By comparison, the ML-estimated out-of-plane lattice constant of La3Ni2 (space group R-3) is 8.15 Å.
Lab notebook, p. 12: LuSi6Fe6 [P6/mmm], ML-estimated out-of-plane lattice constant = 7.54 Å
ML-estimated unit-cell parameter c of Tb10RuGa3 [P63/mmc, No. 194] at 300 K: 10.03 Å